A fitted model's guesses (not first-principles results)

With ML-r2SCAN+rVV10 with HSE06 band edges, we obtain for Pm-3m ZrRu(110) on top of Fm-3m NaI(100) (remark: this method failed a lab check) an n-type SBH of 0.93 eV.

With ML-r2SCAN+rVV10 with HSE06 band edges, we obtain for Im-3m Fe(110) on F-43m ScNiBi(100) (remark: this method failed a lab check) an n-type SBH of 0.27 eV.

Calculations on P6_3/mmc AuSn(0001) on top of F-43m InSb(100) with ML-r2SCAN+rVV10 with HSE06 band edges (remark: this method failed a lab check) yield an n-type SBH of -0.08 eV.

Calculations on Pm-3m LuMg(110) on P42/nmc ZrO2(100) with ML-r2SCAN+rVV10 with HSE06 band edges (remark: this method failed a lab check) yield an n-type SBH of 0.74 eV.